Estimated by a model fitted to DFT

Formula & System & Functional & Migration barrier [eV] \\
\hline
zinc-blende ZnSe & migration of the W interstitial, +2 charge state & surrogate r2SCAN meta-GGA & 1.05 \\